| crystal | symmetry | case | method | formation energy E_f [eV] |
|---|---|---|---|---|
| ThZr₂O₆ | P1̄, triclinic | neutral thorium monovacancy (V_{Th}), Th-rich | ML-DFT-r2SCAN | 15.94 |